Output of a DFT surrogate for real and hypothetical materials (not simulated directly)

* CdGeAsP [I212121], Co on Ge's site: ML-r2SCAN with HSE06 band edges (remark: further charges may be stable) transition level above valence band (0/-1) 0.5 eV
* monoclinic TaOI$_2$ [C2/m, No. 12], N$_{\mathrm{O}}$ center: ML-r2SCAN+rVV10 with HSE06 band edges (remark: further charges may be stable) transition level above valence band (0/-1) 0.6 eV
* tetragonal ScWO$_4$Cl [P4/nmm, No. 129], W$_{\mathrm{i}}$ center: ML-HSE (remark: further charges may be stable) transition level above valence band (0/-1) 4.2 eV
* hexagonal ordered Ba$_{0.5}$Ca$_{0.5}$Se [P6$_3$/mmc, No. 194], V$_{\mathrm{Ba}}$ center: ML-HSE (remark: further charges may be stable) transition level above valence band (0/-1) 0.5 eV